Estimates for ideal, clean interfaces

P63/mmc Nb4AlC3(0001) on Fd-3m Co3O4(111); ML-estimated r2SCAN+rVV10 (remark: this method failed a lab check: work of separation); work of separation per unit area 5.06 J m-2
cubic silver(100) on tetragonal Ba2OTe(001); ML-estimated r2SCAN+rVV10 (remark: this method failed a lab check: work of separation); work of separation per unit area 0.63 J m-2
Sc(0001) on SnO2(110) (rutile structure); ML-estimated r2SCAN+rVV10 (remark: this method failed a lab check: a work of adhesion's change between two substrates); interface separation energy 4.8 J m-2
orthorhombic niobium monoboride (001) on cubic sodium(100); ML-estimated r2SCAN+rVV10; work of separation per unit area 1.15 J m-2
calcium oxide (001) covered by rhodium(111); ML-estimated r2SCAN+rVV10 (remark: this method failed a lab check: a work of adhesion's change between two substrates); interface separation energy 1.17 J m-2
cubic hafnium dodecaboride (111) on hexagonal titanium aluminum carbide 312 (0001); ML-estimated r2SCAN+rVV10; work of separation per unit area 8.19 J m-2
cubic silver(110) on monoclinic Gd3BiO3(100); ML-estimated r2SCAN+rVV10 (remark: this method failed a lab check: work of separation); work of separation per unit area 1.16 J m-2
tetragonal barium hydride bromide (001) on cubic yttrium dititanate (100); ML-estimated r2SCAN+rVV10; work of separation per unit area 0.52 J m-2
Pm-3m Po(100) on F-43m YPtSb(100); ML-estimated r2SCAN+rVV10 (remark: this method failed a lab check: work of separation); work of separation per unit area 1.2 J m-2
orthorhombic barium magnesium fluoride (010) on tetragonal strontium hydride bromide (001); ML-estimated r2SCAN+rVV10; work of separation per unit area 0.4 J m-2
dinickel silicide (100) covered by calcium(001); ML-estimated r2SCAN+rVV10 (remark: this method has passed no lab check, and failed one on pairs that react); interface separation energy 2.48 J m-2
I4/mmm Hf3Te2(001) on Fm-3m CaS(100); ML-estimated r2SCAN+rVV10 (remark: this method failed a lab check: work of separation); work of separation per unit area 0.33 J m-2
hexagonal ruthenium(0001) on orthorhombic iridium monosilicide (011); ML-estimated r2SCAN+rVV10; work of separation per unit area 4.11 J m-2
P63/mmc Zn(0001) on I-42d AgInS2(101); ML-estimated r2SCAN+rVV10 (remark: this method failed a lab check: work of separation); work of separation per unit area 0.69 J m-2
rhombohedral strontium nitride iodide (10-14) on cubic sodium bromide (110); ML-estimated r2SCAN+rVV10; work of separation per unit area 0.47 J m-2
tetragonal V3B2(100) on tetragonal zinc silicon arsenide (101); ML-estimated r2SCAN+rVV10 (remark: this method failed a lab check: work of separation); work of separation per unit area 2.68 J m-2